Estimated by a model fitted to DFT

{"compound": "CSi", "space_group": "P6₃mc", "system": "vacancy-mediated vanadium diffusion on the C sublattice, 4H, charge state -1", "method": "ML-DFT-r2SCAN", "migration barrier [eV]": 4.62}